Crystal; Functional; Remark; E_c − E_F at the interface [eV]
diamond(111) with a CaAl2 overlayer; ML-r²SCAN with HSE06 band edges; this method failed a lab check; 4.1
ZnSe(110) with a HfPt3 overlayer; ML-r²SCAN with HSE06 band edges; this method failed a lab check; 1.0
LaSn3 on β-Ga2O3(-201); ML-r²SCAN with HSE06 band edges; this method failed a lab check; 0.1
RhPb2 on Ge(110); ML-r²SCAN with HSE06 band edges; this method failed a lab check; 0.6
BeTe(001) with a MoIr3 overlayer; ML-r²SCAN with HSE06 band edges; this method failed a lab check; 2.2
GaP(110) with a VNi2Ga overlayer; ML-r²SCAN with HSE06 band edges; this method failed a lab check; 1.2
GaP(001) with a TaV2 overlayer; ML-r²SCAN with HSE06 band edges; this method failed a lab check; 1.2
WIr3 on CdTe(001); ML-r²SCAN with HSE06 band edges; this method failed a lab check; 0.6